Task: estimate the ML-r2SCAN+rVV10 with HSE06 band edges result for tetragonal WO<sub>3</sub> (001) contacted by hexagonal WC (11-20) (remark: this method failed a lab check).
Answer: electron barrier -0.81 eV

Q: What does ML-r2SCAN+rVV10 with HSE06 band edges give for Tl (0001) bonded to B-type pentoxide-type Nb<sub>2</sub>O<sub>5</sub> (110)?
A: The electron barrier is 0.93 eV.

Q: What does ML-r²SCAN give for amorphous B<sub>37</sub>Ga<sub>54</sub>Ta<sub>9</sub> (remark: a learned potential made the glass)?
A: The density is 7.07 g/cm³.

Task: estimate the ML-r²SCAN result for Li8Ca3Fe3Te6O24 in C2/c.
Answer: electron effective mass 2.41 electron masses

Task: estimate the ML-r²SCAN result for Sc<sub>2</sub>CoPt in Imm2.
Answer: bulk modulus 120 GPa

Task: estimate the ML-PBEsol + spin-orbit coupling result for Sn4S3 in R-3m.
Answer: phonon-limited resistivity at 300 K 55 μΩ cm

Task: estimate the ML-r2SCAN+rVV10 result for a cubic HfRu (111)/cubic PdCu<sub>3</sub> (111) junction (remark: this method failed a lab check).
Answer: work of separation 3.77 J/m²

Q: What does ML-HSE give for ZnGaAlO<sub>4</sub> in C2/m (remark: without LO-TO splitting)?
A: The highest zone-center phonon is 752 cm⁻¹.